Estimates for ideal, clean interfaces

With ML-estimated r2SCAN+rVV10, we obtain for Pnma Nb2C(100) on P4/mmm K2PdCl4(111) (remark: this method failed a lab check: work of separation) an ideal work of separation (W_sep) of 2.5 J/m^2. Calculations on monoclinic TaSb2(001) on hexagonal BN(0001) with ML-estimated r2SCAN+rVV10 (remark: this method failed a lab check: work of separation) yield an ideal work of separation (W_sep) of 0.4 J/m^2.